## tetragonal La$_{4}$N$_{2}$S$_{3}$ (P4$_{2}$mc, #105), vanadium at the lanthanum position, Δμ at the growth limit of lowest defect ΔH$_{f}$
ML-r2SCAN+rVV10 with HSE06 band edges results
remark: further charges may be stable
ΔE$_{f}$(q = +2) with the Fermi energy at the VBM: -0.5 eV

## rhombohedral Sr$_{2}$Pd$_{3}$O$_{8}$ (R$\bar{3}$m, #166), T/K = 300
ML-DFT (r2SCAN) results
volumetric heat capacity at constant volume: 2.2 MJ/(m³ K)

## trigonal Ac$_{2}$SbH$_{2}$I (P$\bar{3}$m1, #164)
ML-r2SCAN shifted to the HSE06 gap results
threshold energy for direct absorption of 10 per micrometer: 2.4 eV

## Ca2PaBr4Cl2 (R3m)
ML-r2SCAN+rVV10 shifted to the HSE06 gap results
V-number: 17

## tetragonal MgTi$_{3}$N (P4mm, #99)
ML-DFT (r2SCAN) results
energy of zero-point lattice vibrations: 54 meV/atom

## glassy P<sub>15</sub>N<sub>18</sub>H<sub>67</sub> (density 2.353 g/cm³)
ML-r2SCAN+rVV10 results
remark: a learned potential made the glass
avg. bond length: 1.75 angstrom

## Pt3P2S8 (P-3m1)
ML-r2SCAN+rVV10 results
modulus of hydrostatic compression: 19 GPa

## tetragonal ScRhCu$_{2}$ (P4/mmm, #123)
ML-DFT (r2SCAN) results
magnetic moment: 0.00 Bohr magnetons per atom